Approximate values from a learned model (not calculations)

According to ML-r2SCAN, Be2Si2SnO8 (Pmn21) (temperature: 300) has a mean lattice thermal conductivity with one isotope of each element at 300 K by the Boltzmann equation in r2SCAN of 17.6 W/(m K). At the ML-r2SCAN+rVV10 with HSE06 band edges level, the Ti3AlC(100) (Pm-3m)/PbTiO3(100) (P4mm) interface (remark: this method failed a lab check) shows an electron barrier of 0.33 eV. According to ML-r2SCAN and HSE06, orthorhombic Y4Ta9AlCd2Cu2O25 (Ima2) has a static dielectric constant of 20.5. At the ML-r2SCAN+D4 level, the (201) surface of YCuCl4 (P4/nbm) shows an ionization energy of 5.74 eV. At the ML-r2SCAN level, Pt5Cu2Ge (P-3m1) shows a phonon-limited resistivity at 300 K of 10.7 μΩ cm. At the ML-r2SCAN+rVV10, quasi-harmonic to first order level, AgCuSrGeTe4 (I-4) shows a mean linear thermal expansion at 300 K by r2SCAN of 12.5 10⁻⁶/K. At the ML-r2SCAN+rVV10 with HSE06 band edges level, the LaGa2(0001) (P6/mmm)/BaSrTi2O6(100) (I4mm) [perovskite (110)] interface (remark: this method failed a lab check) shows an electron barrier of 0.02 eV. At the ML-r2SCAN level, tetragonal Hf2Ru3In (P4/mmm) shows a formation energy of -0.64 eV per atom.